Estimates for ideal, clean interfaces

crystal & method & remark & ideal work of separation [J m-2] \\
\hline
I4/mcm Ta2B(001) on I4/mcm Ba3TiS5(001) & ML-predicted r²SCAN+rVV10 & this method failed a lab check: work of separation & 1.6 \\
WC-type ZrTe(101̄0) grown on tetragonal Bi₂O₂Te(101) & ML-predicted r²SCAN+rVV10 & this method failed a lab check: work of separation & 0.3 \\
Na(110)–CaZrO₃(001) interface & ML-predicted r²SCAN+rVV10 & this method failed a lab check: a work of adhesion's change between two substrates & 0.6 \\
tetragonal Sn(101) grown on fluorite-type DyH₂(111) & ML-predicted r²SCAN+rVV10 & - & 1.4 \\
cubic ScPt(111) grown on L12 HfIr₃(110) & ML-predicted r²SCAN+rVV10 & - & 4.8 \\
cubic LaTe(100) grown on hexagonal Pm(0001) & ML-predicted r²SCAN+rVV10 & - & 1.4 \\
bcc Na(110) grown on tetragonal Pb₂ZrTiO₆(110) [perovskite (100)] & ML-predicted r²SCAN+rVV10 & this method failed a lab check: work of separation & 1 \\
tetragonal Sn(110) grown on hexagonal YCuO₂(101̄0) & ML-predicted r²SCAN+rVV10 & this method failed a lab check: work of separation & 0.7 \\
rhombohedral LaCuO₃(112̄0) grown on orthorhombic Ti₆Ge₅(010) & ML-predicted r²SCAN+rVV10 & - & 5.1 \\
P-6m2 NbN(10-11) on Fm-3m Ba2MgWO6(111) & ML-predicted r²SCAN+rVV10 & this method failed a lab check: work of separation & 2 \\
Pm-3m TmAu(111) on Fm-3m NiSi2(111) & ML-predicted r²SCAN+rVV10 & - & 2.7 \\
cubic SrPd₂(100) grown on hexagonal Tb(101̄0) & ML-predicted r²SCAN+rVV10 & - & 3 \\
CuAu(101) on CaTiO3(100) (orthorhombic perovskite structure) & ML-predicted r²SCAN+rVV10 & this method failed a lab check: a work of adhesion's change between two substrates & 0.7 \\
P-62m TaN(11-20) on P63/mmc WS2(0001) & ML-predicted r²SCAN+rVV10 & this method failed a lab check: work of separation & 0.3 \\
hcp Er(101̄1) grown on hexagonal Mo₂GaC(0001) & ML-predicted r²SCAN+rVV10 & - & 3.9 \\
Pm-3m FeNi3(111) on P6222 TaGe2(0001) & ML-predicted r²SCAN+rVV10 & - & 3.9 \\
Pm-3m Na3OCl(110) on F-43m TmNiSb(110) & ML-predicted r²SCAN+rVV10 & - & 1.3 \\
monoclinic Pd₅B₂(100) grown on B2 TiTc(110) & ML-predicted r²SCAN+rVV10 & - & 4.1 \\
trigonal HfTe₂(0001) grown on cubic KMgF₃(100) & ML-predicted r²SCAN+rVV10 & this method failed a lab check: work of separation & 0.2 \\
Cu(111)–MoSi₂(110) interface & ML-predicted r²SCAN+rVV10 & this method has passed no lab check, and failed one on pairs that react & 3.3 \\
I4/mmm Pt2Si(112) on I4/mmm TaNi2(001) & ML-predicted r²SCAN+rVV10 & - & 3.8 \\
Fm-3m ZrB12(100) on P63/mmc Tc(10-10) & ML-predicted r²SCAN+rVV10 & - & 4.6 \\
Pm-3m ScAl3(110) on P6/mmm BaAg5(0001) & ML-predicted r²SCAN+rVV10 & - & 2 \\
I4/m Hf5Te4(100) on F-43m CdSe(110) & ML-predicted r²SCAN+rVV10 & this method failed a lab check: work of separation & 0.4 \\